Surrogate-model predictions

the cubic KBr(100)/monoclinic GdNbO4(110) interface was studied in estimated r2SCAN+rVV10, where its interface separation energy equals 0.58 J m⁻². the rhombohedral Sb(01-15)/orthorhombic MoP2(010) interface was studied in estimated r2SCAN+rVV10, where its interface separation energy equals 0.66 J m⁻². the orthorhombic SrSn(010)/hexagonal ZrNi3(10-10) interface was studied in estimated r2SCAN+rVV10, where its interface separation energy equals 1.82 J m⁻². I4/mmm In(101) on P63/mmc Hf(0001) was studied in estimated r2SCAN+rVV10, where its interface separation energy equals 2.8 J m⁻². Ni(111) on Sr-terminated SrVO3(001) was studied in estimated r2SCAN+rVV10 (remark: this method has passed no lab check, and failed one on pairs that react), where its work of interfacial separation per unit area equals 1.31 J m⁻². the hexagonal Si3N4(10-10)/PuBr3-type DyCl3(010) interface was studied in estimated r2SCAN+rVV10, where its interface separation energy equals 0.68 J m⁻². Na(110) on NaCl(001) was studied in estimated r2SCAN+rVV10 (remark: this method failed a lab check: a work of adhesion's change between two substrates), where its work of interfacial separation per unit area equals 0.19 J m⁻². the hexagonal MoC(10-10)/cubic LaPb3(111) interface was studied in estimated r2SCAN+rVV10, where its interface separation energy equals 2.05 J m⁻². P-62m Pd2Si(10-10) on R-3m NaRhO2(0001) was studied in estimated r2SCAN+rVV10 (remark: this method failed a lab check: work of separation), where its interface separation energy equals 1.05 J m⁻². Within estimated r2SCAN+rVV10, P63/mmc VP(10-10) on R-3m NaScO2(0001) (remark: this method failed a lab check: work of separation) is found to have an interface separation energy of 0.55 J m⁻². Within estimated r2SCAN+rVV10, the B35 CoSn(0001)/hexagonal Sc2O2S(0001) interface (remark: this method failed a lab check: work of separation) is found to have an interface separation energy of 0.94 J m⁻². Within estimated r2SCAN+rVV10, the L21 Co2FeGa(100)/cubic SrTiO3(100) interface (remark: this method failed a lab check: work of separation) is found to have an interface separation energy of 2.64 J m⁻². Within estimated r2SCAN+rVV10, the face-centered cubic Pd(111)/monoclinic Pt6Si5(001) interface is found to have an interface separation energy of 4.25 J m⁻². Within estimated r2SCAN+rVV10, the rhombohedral IrF3(10-14)/trigonal CdAs2O6(10-12) interface is found to have an interface separation energy of 1.61 J m⁻². the TiAl3-type NbGa3(101)/L12 Ni3Si(110) interface was studied in estimated r2SCAN+rVV10, where its interface separation energy equals 4.24 J m⁻². Within estimated r2SCAN+rVV10, the tetragonal BiOI(001)/TiO2(100) [P42/mnm] interface is found to have an interface separation energy of 0.17 J m⁻². Within estimated r2SCAN+rVV10, the orthorhombic Ir2Si(100)/cubic AuZn(111) interface is found to have an interface separation energy of 3.49 J m⁻². Within estimated r2SCAN+rVV10, the cubic Laves phase HfMo2(100)/fluorite-type PtIn2(111) interface is found to have an interface separation energy of 3.21 J m⁻². the NaCl-type PaAs(100)/cubic SiC2N4(100) interface was studied in estimated r2SCAN+rVV10 (remark: this method failed a lab check: work of separation), where its interface separation energy equals 1.82 J m⁻². P212121 ZnO2H2(001) on F-43m BeS(111)B was studied in estimated r2SCAN+rVV10, where its interface separation energy equals 1.26 J m⁻². the cubic MgS(100)/orthorhombic ZnSiN2(010) interface was studied in estimated r2SCAN+rVV10, where its interface separation energy equals 2.09 J m⁻². Within estimated r2SCAN+rVV10, P63/mmc Mg(10-11) on P-3m1 Ho2O2Se(01-11) (remark: this method failed a lab check: work of separation) is found to have an interface separation energy of 1.17 J m⁻². Within estimated r2SCAN+rVV10, the monoclinic NbSb2(20-1)/cubic BN(110) interface (remark: this method failed a lab check: work of separation) is found to have an interface separation energy of 0.43 J m⁻². Within estimated r2SCAN+rVV10, the face-centered cubic Rh(100)/orthorhombic ZrGe2(001) interface is found to have an interface separation energy of 4.31 J m⁻². Within estimated r2SCAN+rVV10, the hexagonal CuS(0001)/cubic CdF2(111) interface (remark: this method failed a lab check: work of separation) is found to have an interface separation energy of 0.78 J m⁻². the B2 ThTe(110)/mullite-type Bi2Al4O9(010) interface was studied in estimated r2SCAN+rVV10 (remark: this method failed a lab check: work of separation), where its interface separation energy equals 1.4 J m⁻². Within estimated r2SCAN+rVV10, the cubic SrPd2(110)/tetragonal Pb2ZrTiO6(110) [perovskite (100)] interface (remark: this method failed a lab check: work of separation) is found to have an interface separation energy of 1.43 J m⁻². Within estimated r2SCAN+rVV10, the hexagonal LiPd(0001)/cubic NiAl(110) interface is found to have an interface separation energy of 3.16 J m⁻². Within estimated r2SCAN+rVV10, the tetragonal PbTiO3(100)/orthorhombic Au2O3(110) interface is found to have an interface separation energy of 2.1 J m⁻². Within estimated r2SCAN+rVV10, the rhombohedral KLaO2(10-14)/cubic BN(110) interface is found to have an interface separation energy of 1.36 J m⁻². Cmcm YGe(001) on P6/mmm HfB2(11-20) was studied in estimated r2SCAN+rVV10, where its interface separation energy equals 2.76 J m⁻². the Nowotny–Juza LiZnN(110)/orthorhombic Pb3O4(100) interface was studied in estimated r2SCAN+rVV10, where its interface separation energy equals 1.42 J m⁻².